# A fitted model's guesses for materials that may not exist (not calculations)

Sr5Mg2S2O11 (P43212) was studied in ML-r2SCAN+rVV10, where its shear modulus G equals 57 GPa.
Within ML-DFT (r2SCAN), Na2O4SiZn (Pc) is found to have a shear modulus G of 33.3 GPa.